Surrogate-model predictions

Within ML-HSE06, the first-neighbour pair formed by C substituting for Si and As occupying one Ge site in SiGe, ordered as zinc blende (the real alloy is random) is found to have a charge-conserving binding energy for As_Ge(+1) + C_Si(0) + 2 e⁻ → As_Ge–C_Si(-1) of 0.19 eV.
Within ML-HSE06, the Te_As-Ni_i complex in In0.5Ga0.5As, with In and Ga in alternate (001) planes (the real alloy is mostly random) is found to have an energy released by the reaction Te_As(+1) + Ni_i(0) → Te_As–Ni_i(+1) of 0.07 eV.